Estimates from a network trained on simulations (not calculations)

According to ML-r²SCAN+rVV10, Bi3 La8 P1 Te4 (space group R-3m) has a T_vis of a 10 nm film of 47.9 %.
At the ML-r²SCAN level, C2 Mg3 P1 Y6 (space group P312) shows a T_vis of a 10 nm film of 37.7 %.
According to ML-r²SCAN+rVV10, Sr2RhSi (space group R3m) has a T_vis of a 10 nm film of 50.8 %.
At the ML-r²SCAN level, Pd3 Si16 Ta9 Ti2 Zr6 (space group P4/mmm) shows a T_vis of a 10 nm film of 23.5 %.